# Estimates from a network trained on simulations for materials that may not exist (not simulated directly)

We ran ML-r²SCAN+rVV10 on the (001) surface of Sr3AlP3 (Pnma) and found that its mean tensile surface stress (τ_11 + τ_22)/2 is 0.42 N/m.